Estimates, from a fitted model

# ML-estimated thermal conductivity [W/(m K)]; ML-estimated melting point [K]; ML-estimated Debye temperature [K]
CeZn₂AsGe₂P₄, 2.94, 1282, 335
BaDy₀.₀₆La₀.₉₄BS₄, 0.98, 1504, 259
lithium molybdenum vanadium oxide (LiMoVO₆), 2.38, 1000, 392
Co(SnN)₃, 4.87, 1119, 353
Ba₄GdB₃O₁₀, 1.52, 1784, 337
Ca2.7648Ba0.1152Fe0.09Mn0.03Al2Si3O12 (Ia-3d), 6.5, 1941, 793
barium indium fluoride (Ba₂InF₇), 1.67, 1346, 285
zirconium copper telluride (ZrCu₂Te₃), 1.43, 1268, 194
BaCe₆Cu₃SO₁₆, 2.24, 1890, 381
cubic GaSb₄S₈ (F-43m, #216), 0.91, 873, 219
Hg₄Br₃Cl, 0.430, 516, 108
Ca3SnS, 1.39, 1734, 327
Li₂PtTeO₆, 4.98, 1292, 429
Ca-Tm-Bi compound Ca₃.₃Tm₀.₇Bi₃, 1.12, 1653, 190
orthorhombic silver tantalum sulfide (Ag₃TaS₄) (Pmn2₁, #31), 0.81, 1090, 154
IRhO, 6.7, 1171, 195
Tl₃BiAs₆Se₁₂, 0.498, 686, 155
BeAl1.97Cr0.03O4, 26.8, 2226, 1039
palladium lead sulfide (Pd₂Pb₃S₇), 1.81, 1015, 180
BaBiPbS3F, 0.71, 1167, 199
CuCdS2O6, 2.06, 860, 306
cesium selenide (CsSe), 0.69, 890, 123
Ag₂SiS₃, 0.274, 1025, 221
Cu₀.₇₅Ag₀.₂InTe₁.₉₄S₀.₀₆, 1.60, 1008, 185